Output of a DFT surrogate

When La2PtAu3In4 (space group P-4m2) is calculated with ML-r2SCAN, the bulk modulus B<sub>0</sub> is 92 GPa.

We ran ML-r2SCAN+rVV10 on Ga3Cl7 (space group Iba2) and found that its bulk modulus B<sub>0</sub> is 12.1 GPa.

When La<sub>3</sub>In (space group R-3m) is calculated with ML-r2SCAN, the bulk modulus B<sub>0</sub> is 35.3 GPa.

When NaCuHf2Se5 (space group P-3m1) is calculated with ML-r2SCAN, the bulk modulus B<sub>0</sub> is 35.6 GPa.